An Al vacancy (VAl) in Al2PdO4 in I-42d was studied in ML-r2SCAN with HSE06 band edges (remark: further charges may be stable), where its charge-state transition level (0/+) referenced to the VBM equals 0.6 eV.
Within ML-r2SCAN+rVV10, a neutral S vacancy in CaHgSiS4 in Ama2 (S-rich) is found to have an E_f of 1.7 eV.
Within ML-DFT-r2SCAN, the Au4SrTe2(001) surface in P42/mnm is found to have a surface energy γ of 0.4 J m⁻².
Within ML-DFT-r2SCAN, Al4GaAg3Gd2 in P-4m2 is found to have an E_form of -0.4 eV/atom.